A fitted model's guesses (not simulated directly):

When a LaPt$_2$/ZnO(0001) Schottky contact is calculated with ML-r2SCAN with HSE06 band edges (remark: this method failed a lab check), the electron barrier height is -0.41 eV. We ran ML-r2SCAN with HSE06 band edges on a CaPb$_3$/Si(110) Schottky contact (remark: this method failed a lab check) and found that its electron barrier height is 0.64 eV. When a Zr$_2$Ni/AlGaSb$_2$(110) Schottky contact is calculated with ML-r2SCAN with HSE06 band edges (remark: this method failed a lab check), the electron barrier height is 0.34 eV. We ran ML-r2SCAN with HSE06 band edges on a LaPd$_5$/3C-SiC(110) Schottky contact (remark: this method failed a lab check) and found that its electron barrier height is 0.63 eV. We ran ML-r2SCAN with HSE06 band edges on a V$_2$B$_3$/N-terminated diamond(001) Schottky contact (remark: this method failed a lab check) and found that its electron barrier height is 3.38 eV. We ran ML-r2SCAN with HSE06 band edges on a MoB/3C-SiC(110) Schottky contact (remark: this method failed a lab check) and found that its electron barrier height is 0.67 eV. We ran ML-r2SCAN with HSE06 band edges on a LaGa$_2$/Si(110) Schottky contact (remark: this method failed a lab check) and found that its electron barrier height is 0.45 eV. When a LaRu$_2$/AlN(0001) Schottky contact is calculated with ML-r2SCAN with HSE06 band edges (remark: this method failed a lab check), the electron barrier height is 2.65 eV.